Machine-learned estimates follow: all values approximate what the named method would give, and none is a calculation or measurement. Some random noise has been added.

System: a cluster of three In and one Zn substituted next to a vacancy in germanium (remark: all defects neutral); functional: estimated HSE06; total vacancy-dopant binding energy: 4.1 eV.
If you need the pair binding energy (energy of the isolated neutral defects minus that of the neutral pair) for the S_i defect and O at an interstitial site side by side in Si, estimated HSE06 gives 0.7 eV.
For the complex formed when one O atom in an interstitial position joins the Si4V complex in Ge (Fd-3m), the interstitial binding energy (relative to the existing neutral cluster and a distant neutral interstitial, positive if bound) expected from estimated HSE06 is 2.7 eV.
The association energy (energy released on pairing, with all species neutral) obtained with estimated HSE06 for Si containing Mo substituting for Si and substitutional Ba on the Si site as nearest neighbours is 2.1 eV.
Using estimated HSE06, we find that the pairwise binding energy for germanium containing an interstitial Cl atom and Au occupying one Ge site as nearest neighbours (remark: all defects neutral) is about 0.8 eV.
With the estimated HSE06 functional, the neutral-pair binding energy (positive when the pair is more stable than its separate neutral parts) for Ca occupying one Si site and substitutional vanadium on neighbouring sites in silicon works out to 3.02 eV.
Result for a monovacancy with one Si and two P substituted in its first shell in Ge (Fd-3m) (remark: all defects neutral), estimated HSE06 level, overall binding energy: about 2.72 eV.
We report the estimated HSE06 stepwise interstitial binding energy for the Mg4V complex in Ge after capturing Nb at an interstitial site (remark: all defects neutral) as 2.20 eV.
With exchange and correlation described by estimated HSE06, the interstitial trapping energy (energy before capture minus energy after, neutral charge states throughout) for a complex of one vacancy and four Te on adjoining lattice sites in silicon with a single S interstitial attached is 0.01 eV.
Estimated HSE06 predicts the defect-pair binding energy (all species neutral, positive for attraction) for the 1NN complex of Be occupying one Si site with Be on the Si sublattice in SiGe to be 0.41 eV.
The estimated HSE06 number for the binding energy (neutral pair relative to its separate neutral parts, positive if bound) of Ga occupying one Ge site next to substitutional Fe on the Si site in SiGe, ordered as zinc blende (the real alloy is random) is 0.06 eV.
For reference, the estimated HSE06 interstitial trapping energy for Si containing one N atom in an interstitial position attached to a cluster of one Al substituted next to a vacancy (remark: all defects neutral) is 4.4 eV.
In the estimated HSE06 description of SiGe, ordered as zinc blende (the real alloy is random) with one Ba atom in place of a host Si atom sitting right next to Co occupying one Ge site, the neutral-pair binding energy (positive when the pair is more stable than its separate neutral parts) is 1.2 eV.
